Task: estimate the ML-r²SCAN+U result for Bi2V3(PO4)6 (P1).
Answer: average electron effective mass 19 mₑ

Task: estimate the ML-r²SCAN+rVV10 result for C10H8ClN3O4 (P21, No. 4).
Answer: average electron effective mass 9 mₑ

Q: What does ML-r²SCAN, without spin-orbit coupling, over all directions give for SrB2O4 (Cmce)?
A: The average electron effective mass is 0.5 mₑ.

Task: estimate the ML-r²SCAN+rVV10 result for Tl2Zn2TeSe4 (P63).
Answer: average electron effective mass 0.25 mₑ

Q: What does ML-r2SCAN give for K2Be2Si3Rh2O12 (Pbca)?
A: The average electron effective mass is 5 mₑ.

Task: estimate the ML-r²SCAN+U result for Cs2SrP2O6 (P-4, No. 81).
Answer: average electron effective mass 0.7 mₑ

Task: estimate the ML-r2SCAN result for MgTe6O13 (R-3).
Answer: average electron effective mass 3 mₑ

Q: What does ML-r2SCAN give for K2Ir(IO3)6 (R-3)?
A: The average electron effective mass is 18 mₑ.

Task: estimate the ML-r²SCAN+rVV10 result for K5SrAlCdBi4 (Pmc21, No. 26).
Answer: average electron effective mass 0.12 mₑ

Task: estimate the ML-r2SCAN result for Tl2ZnB2O5 (C2/c, No. 15).
Answer: average electron effective mass 0.8 mₑ

Task: estimate the ML-r²SCAN+U result for PbRhIO6 (P312, No. 149).
Answer: average electron effective mass 1.0 mₑ

Task: estimate the ML-r²SCAN+rVV10 result for K2Ag2ThSe4 (C2/m, No. 12).
Answer: average electron effective mass 0.7 mₑ

Task: estimate the ML-r2SCAN result for K9Ag3Sb2F24 (R-3, No. 148).
Answer: average electron effective mass 9 mₑ

Q: What does ML-r²SCAN+rVV10 give for P18H15Cl2N3O2 (P-1, No. 2)?
A: The average electron effective mass is 5 mₑ.

Task: estimate the ML-r²SCAN+U result for BaCoPO4 (P-1, No. 2).
Answer: average electron effective mass 14 mₑ

Task: estimate the ML-r²SCAN+U result for trizinc tellurate (R-3, No. 148).
Answer: average electron effective mass 0.3 mₑ

Task: estimate the ML-r²SCAN+rVV10 result for K2AcThSeBr7 (P21/c, No. 14).
Answer: average electron effective mass 19 mₑ

Task: estimate the ML-r2SCAN result for chalcocyanite (cupric sulfate).
Answer: average electron effective mass 12 mₑ

Task: estimate the ML-r2SCAN result for Fr2Pb2Si2O7 (P-3m1).
Answer: average electron effective mass 0.7 mₑ

Q: What does ML-r²SCAN+rVV10 give for K5Tl3Zn2Hg2Br14 (P21, No. 4)?
A: The average electron effective mass is 1.2 mₑ.

Task: estimate the ML-r²SCAN+rVV10 result for Rb3La3Si2SnTe12 (P21/c, No. 14).
Answer: average electron effective mass 0.9 mₑ

Task: estimate the ML-r²SCAN+rVV10, without spin-orbit coupling, over all directions result for RbI2 (I4/mmm).
Answer: average electron effective mass 0.6 mₑ

Q: What does ML-r2SCAN give for LiSiNbO5 (P21, No. 4)?
A: The average electron effective mass is 2.3 mₑ.

Q: What does ML-r2SCAN give for Gd2WO6 (I-42m)?
A: The average electron effective mass is 3 mₑ.